Machine-learning estimates, not calculations

An extra Na atom between lattice sites and F on the O sublattice side by side in monoclinic HfO2 was studied in ML-predicted HSE06, where its binding energy in the neutral charge state equals 0.7 eV.